Learned estimates of DFT results:

With ML-r2SCAN+rVV10 with HSE06 band edges, we obtain for O vacancy in Cd4SeO3 in Pmn21 (remark: further charges may be stable) a (+/0) charge transition level above the VBM of 0.89 eV.

With ML-DFT-HSE06, we obtain for W on Fe's site in MgFeGeO4 in Pnma (remark: further charges may be stable) a (+/0) charge transition level above the VBM of 2.07 eV.

Calculations on promethium substituting for nickel (Pm_Ni) in tetragonal AgNi2AlO4 in I-42m, tetragonal with ML-DFT-HSE06 (remark: further charges may be stable; 4f levels left out) yield a (+/0) charge transition level above the VBM of 2.16 eV.

With ML-DD-RSH-CAM, we obtain for antisite phosphorus on the indium sublattice (P_In) in tetragonal ordered In0.5Al0.5P in P-4m2, tetragonal (remark: further charges may be stable) a (+/0) charge transition level above the VBM of 1.40 eV.

Calculations on substitutional Nd on the Au site in cubic ScAuSn in F-43m, #216 with ML-r2SCAN with HSE06 band edges (remark: further charges may be stable; 4f levels left out) yield a (+/0) charge transition level above the VBM of 0.09 eV.

With ML-r2SCAN with HSE06 band edges, we obtain for interstitial H in WO3 in Pbcn (remark: further charges may be stable) a (+/0) charge transition level above the VBM of 2.90 eV.

With ML-r2SCAN with HSE06 band edges, we obtain for Sr vacancy in SrLa2O4 in Pnma (remark: further charges may be stable) a (+/0) charge transition level above the VBM of 0.76 eV.

Calculations on iron substituting for nickel (Fe_Ni) in orthorhombic Nb2Ni3O8 in Pbam, orthorhombic with ML-DFT-HSE06 (remark: further charges may be stable) yield a (+/0) charge transition level above the VBM of 2.38 eV.

Calculations on fluorine substituting for oxygen (F_O) in cubic Y3Sc5O12 in Ia-3d, cubic with ML-DFT-HSE06 (remark: further charges may be stable) yield a (+/0) charge transition level above the VBM of 5.01 eV.

Calculations on interstitial hydrogen (H_i) in orthorhombic silica (SiO2) in C2221, orthorhombic with ML-r2SCAN with HSE06 band edges (remark: further charges may be stable) yield a (+/0) charge transition level above the VBM of 4.81 eV.

With ML-DFT-HSE06, we obtain for iron substituting for aluminum (Fe_Al) in rhombohedral alumina (Al2O3) in R-3c, rhombohedral (remark: further charges may be stable) a (+/0) charge transition level above the VBM of 1.09 eV.

Calculations on promethium substituting for palladium (Pm_Pd) in orthorhombic BaPdS2 in Cmcm, orthorhombic with ML-DD-RSH-CAM (remark: further charges may be stable; 4f levels left out) yield a (+/0) charge transition level above the VBM of 1.52 eV.

With ML-DFT-HSE06, we obtain for gadolinium substituting for zinc (Gd_Zn) in orthorhombic Cu2ZnGeSe2S2 in Pmn21, orthorhombic (remark: further charges may be stable; 4f levels left out) a (+/0) charge transition level above the VBM of 1.41 eV.

With ML-DFT-HSE06, we obtain for oxygen substituting for sulfur (O_S) in trigonal Ni2HfZrS6 in P-3m1, trigonal (remark: further charges may be stable) a (+/0) charge transition level above the VBM of 0.01 eV.

Calculations on interstitial hydrogen (H_i) in orthorhombic La2Ta3O8S2 in Pnnm, orthorhombic with ML-r2SCAN with HSE06 band edges (remark: further charges may be stable) yield a (+/0) charge transition level above the VBM of 0.73 eV.

Calculations on antisite mercury on the silver sublattice (Hg_Ag) in tetragonal AgHg2AlS4 in I-42m, tetragonal with ML-r2SCAN with HSE06 band edges (remark: further charges may be stable) yield a (+/0) charge transition level above the VBM of 1.55 eV.

Calculations on interstitial nitrogen (N_i) in triclinic C6H11N2O4P in P-1, triclinic with ML-DFT-HSE06 (remark: further charges may be stable) yield a (+/0) charge transition level above the VBM of 1.31 eV.

With ML-r2SCAN+rVV10 with HSE06 band edges, we obtain for interstitial Cd in CaCdTe2 in P-4m2 (remark: further charges may be stable) a (+/0) charge transition level above the VBM of 1.76 eV.

Calculations on antimony substituting for germanium (Sb_Ge) in tetragonal copper zinc germanium sulfide (Cu2ZnGeS4) in I-4, tetragonal with ML-r2SCAN with HSE06 band edges (remark: further charges may be stable) yield a (+/0) charge transition level above the VBM of 0.87 eV.

With ML-r2SCAN with HSE06 band edges, we obtain for La on Ca's site in Ca2SnO4 in Pbam (remark: further charges may be stable) a (+/0) charge transition level above the VBM of 4.43 eV.

With ML-r2SCAN with HSE06 band edges, we obtain for interstitial magnesium (Mg_i) in dolomite-type SrMg(CO3)2 (remark: further charges may be stable) a (+/0) charge transition level above the VBM of 4.49 eV.

Calculations on tin substituting for indium (Sn_In) in triclinic BaSrAl2In2O8 in P-1, triclinic with ML-DFT-HSE06 (remark: further charges may be stable) yield a (+/0) charge transition level above the VBM of 3.93 eV.

Calculations on tellurium substituting for arsenic (Te_As) in triclinic PtSi3As2 in P1, triclinic with ML-r2SCAN with HSE06 band edges (remark: further charges may be stable) yield a (+/0) charge transition level above the VBM of 0.73 eV.

Calculations on silicon substituting for boron (Si_B) in monoclinic bismuth triborate (BiB3O6) in P21/c, monoclinic with ML-DD-RSH-CAM (remark: further charges may be stable) yield a (+/0) charge transition level above the VBM of 5.09 eV.

Calculations on Mn on In's site in In2AsP in R3m with ML-DFT-HSE06 (remark: further charges may be stable) yield a (+/0) charge transition level above the VBM of 0.01 eV.

Calculations on nitrogen substituting for germanium (N_Ge) in tetragonal Ag2BeGeSe4 in I-4, tetragonal with ML-r2SCAN with HSE06 band edges (remark: further charges may be stable) yield a (+/0) charge transition level above the VBM of 0.58 eV.

With ML-DFT-HSE06, we obtain for bromine substituting for oxygen (Br_O) in monoclinic ordered Sr0.2Ca0.8O in C2/m, monoclinic (remark: further charges may be stable) a (+/0) charge transition level above the VBM of 5.17 eV.

With ML-r2SCAN with HSE06 band edges, we obtain for antisite sulfur on the gallium sublattice (S_Ga) in orthorhombic potassium thiogallate (KGaS2) in Pna21, orthorhombic (remark: further charges may be stable) a (+/0) charge transition level above the VBM of 1.19 eV.

Calculations on Tb on Sr's site in SrAl2O4 in P63 with ML-r2SCAN with HSE06 band edges (remark: further charges may be stable; 4f levels left out) yield a (+/0) charge transition level above the VBM of 5.35 eV.

Calculations on interstitial lithium (Li_i) in cubic scandium nitride (ScN) in Fm-3m, cubic with ML-r2SCAN with HSE06 band edges (remark: further charges may be stable) yield a (+/0) charge transition level above the VBM of 0.91 eV.

Calculations on chlorine substituting for oxygen (Cl_O) in hexagonal copper indium oxide (CuInO2) in P63/mmc, hexagonal with ML-r2SCAN with HSE06 band edges (remark: further charges may be stable) yield a (+/0) charge transition level above the VBM of 1.56 eV.